# Learned estimates of DFT results for possibly hypothetical materials

crystal; symmetry; functional; mean lattice thermal conductivity with one isotope of each element at 300 K by the Boltzmann equation in r2SCAN [W/(m K)]
MoS₃; R3̄, No. 148; ML-r2SCAN+D4; 18.3